ML-r²SCAN predicts that the Ga3 Ti1 Zn5 (0 1 0) surface [No. 1] has a workfunction of 4.33 eV.